Learned estimates of DFT results for real and hypothetical materials (not calculations):

When ScNiAs (Pnma) is calculated with ML-r²SCAN, the interband imaginary permittivity ε″ at 5 eV is 8.7. When Hf4AlC (C2/m) is calculated with ML-r²SCAN, the λ × ρ0 is 18.1 ×10⁻¹⁶ Ω m².